Rough figures, taken from calculations and perturbed at random

Calculations on the nearest-neighbour pair of the C_O substitutional defect and the Sr-on-Zr substitution in monoclinic ZrO2 with approximate HSE06 (remark: the host may rearrange around C_O(+4)) yield a binding energy (attraction positive) for C_O(+4) + Sr_Zr(-2) → C_O–Sr_Zr(+2) of 2.4 eV.
With approximate HSE06, we obtain for the V_Al-V_N complex in wurtzite AlN (remark: v_Al can rearrange into a lower defect) a complex binding energy with E_F at the conduction band's bottom of 1.07 eV.
Calculations on a Ga atom occupying a Ti site paired with an O vacancy in rutile TiO2 with approximate HSE06 (remark: sensitive to the host's soft mode) yield a binding energy when E_F lies at the host's own trapped electron's level of -0.19 eV.
Calculations on a vacancy left by a missing F atom and a single F vacancy side by side in fluorite CaF2 with approximate HSE06 yield a binding energy of the complex formed via v_F(-1) + v_F(0) → v_F–v_F(-1) of 0.48 eV.
Calculations on the H_i defect directly beside C on the O sublattice in α-Al2O3 with approximate HSE06 yield a binding energy of the -1 complex of 4.4 eV.
Calculations on the Mg-on-Hf substitution in the first coordination shell of La on the Zr sublattice in Hf0.5Zr0.5O2 in hafnia's polar orthorhombic form, with Hf and Zr in alternate (001) planes with approximate HSE06 (remark: the host may rearrange around La_Zr–Mg_Hf(-1); the host may rearrange around Mg_Hf(0)) yield a stabilization energy of the pair in La_Zr(-1) + Mg_Hf(0) → La_Zr–Mg_Hf(-1) of 1.35 eV.
Calculations on interstitial H as a nearest neighbour of the Ga-on-Ge substitution in tetragonal GeO2 with approximate HSE06 yield a binding energy when E_F lies at the conduction band's bottom of 0.35 eV.
Calculations on the 1NN complex of substitutional Nb on the Sn site with the N_O substitutional defect in rutile SnO2 with approximate HSE06 (remark: N_O–Nb_Sn(+6) may not be converged; the host may rearrange around N_O–Nb_Sn(+6); N_O(+5) can rearrange into a lower defect; N_O(+5) may not be converged; the host may rearrange around N_O(+5)) yield a binding energy associated with N_O(+5) + Nb_Sn(+1) → N_O–Nb_Sn(+6) of 0.01 eV.
With approximate HSE06, we obtain for F substituting for O paired with an extra, interstitial O atom in β-Ga2O3 (remark: the host may rearrange around F_O–O_i(+2)) a binding energy (positive if they attract) (F_O(+1) + O_i(+1) → F_O–O_i(+2)) of -0.09 eV.
With approximate HSE06, we obtain for Te on As's site next to a vacancy of Ga in CuAu-type InGaAs2 (an ordered alloy) (remark: v_Ga can rearrange into a lower defect) an energy lowering upon pairing, Te_As(+1) + v_Ga(-3) → Te_As–v_Ga(-2) of 1.07 eV.
Calculations on the Y_Hf substitutional defect and Si on the Hf sublattice side by side in hafnon, HfSiO4 with approximate HSE06 yield a complex binding energy, Si_Hf(-2) + Y_Hf(-1) → Si_Hf–Y_Hf(-3) of -0.51 eV.
With approximate HSE06, we obtain for a Sn atom occupying an In site next to the Zn vacancy in InGaZnO4 [P2/m] (an ordered alloy) (remark: Sn_In–v_Zn can rearrange into a lower defect; the host may rearrange around v_Zn(0)) a E_B (neutral) of 2.66 eV.
Calculations on Si on the Ga site next to substitutional Te on the As sublattice in zinc-blende GaAs with approximate HSE06 yield a complex binding energy for total charge 0 of -0.1 eV.
Calculations on Mg on the Hf sublattice directly beside Sr at a site normally held by Hf in polar orthorhombic HfO2 with approximate HSE06 (remark: the host may rearrange around Mg_Hf–Sr_Hf(0); the host may rearrange around Mg_Hf(0)) yield a binding energy (positive if they attract) (Mg_Hf(0) + Sr_Hf(0) → Mg_Hf–Sr_Hf(0)) of 1.44 eV.
Calculations on the nearest-neighbour configuration of C at an interstitial site and Al substituting for Si in diamond cubic Si [Fd-3m] with approximate HSE06 (remark: Al_Si–C_i can rearrange into a lower defect) yield a complex binding energy for total charge 0 of 0.55 eV.
Calculations on interstitial hydrogen beside substitutional tungsten on the indium sublattice in cubic In2O3 with approximate HSE06 yield a binding energy (positive if they attract) (Fermi level at the conduction band's bottom) of -0.53 eV.